Machine-learning estimates, not calculations

With ML-predicted r²SCAN+rVV10, we obtain for the R3̄m RbTmS₂ (0001)/P3̄m1 SnSe₂ (0001) interface a work of separation of 0.4 J/m².
Calculations on the Fm3̄m Ir (111)/Fm3̄m RbBr (110) interface with ML-predicted r²SCAN+rVV10 (remark: this method failed a lab check: work of separation) yield a work of separation of 0.6 J/m².
With ML-predicted r²SCAN+rVV10, we obtain for the Imma BaAg₂ (011)/Pnma TlAgTe (101) interface (remark: this method failed a lab check: work of separation) a work of separation of 1.1 J/m².
Calculations on Im-3m Mo(110) on Pmn21 Cu2MgSiSe4(010) with ML-predicted r²SCAN+rVV10 (remark: this method failed a lab check: work of separation) yield a work of separation of 1.8 J/m².
With ML-predicted r²SCAN+rVV10, we obtain for the Pmn2₁ TaIrTe₄ (001)/R3̄m SrSn₂As₂ (0001) interface a work of separation of 0.4 J/m².
With ML-predicted r²SCAN+rVV10, we obtain for the F4̄3m CdSe (110)/I4/mmm Ca₂ZnN₂ (001) interface a work of separation of 0.6 J/m².
Calculations on the Cmcm InI (001)/P6₃/mmc BaAgSb (101̄2) interface with ML-predicted r²SCAN+rVV10 yield a work of separation of 0.8 J/m².
Calculations on the P6₃/mmc Hf₃Al₃C₅ (0001)/Pm3̄m YAg (111) interface with ML-predicted r²SCAN+rVV10 yield a work of separation of 2.6 J/m².
Calculations on TiN (001) on an O-terminated delafossite-type PdCoO₂ (0001) substrate with ML-predicted r²SCAN+rVV10 (remark: this method has passed no lab check, and failed one on pairs that react) yield a work of separation of 3.6 J/m².
Calculations on P-421c Pd4S(100) on P4/nmm Ta2Se(001) with ML-predicted r²SCAN+rVV10 yield a work of separation of 1.4 J/m².
With ML-predicted r²SCAN+rVV10, we obtain for I-4 Zr3Te(110) on Pm-3m SrZrO3(110) (remark: this method failed a lab check: work of separation) a work of separation of 2.2 J/m².
Calculations on the P6/mmm NdGa₂ (0001)/Fm3̄m SrO (100) interface with ML-predicted r²SCAN+rVV10 (remark: this method failed a lab check: work of separation) yield a work of separation of 1.1 J/m².
With ML-predicted r²SCAN+rVV10, we obtain for the P6̄m2 WC (101̄0)/I4/mmm Ca₄Sb₂O (001) interface (remark: this method failed a lab check: work of separation) a work of separation of 1.2 J/m².
With ML-predicted r²SCAN+rVV10, we obtain for P-4m2 InGaSb2(100) [zincblende (110)] on P63/mmc MoTe2(0001) a work of separation of 0.3 J/m².
Calculations on the Fm3̄m TaN (100)/Fm3̄m Ir (110) interface with ML-predicted r²SCAN+rVV10 yield a work of separation of 4.5 J/m².
With ML-predicted r²SCAN+rVV10, we obtain for the I4̄2d ZnSnP₂ (110)/Cc Ga₂Se₃ (010) interface a work of separation of 1.4 J/m².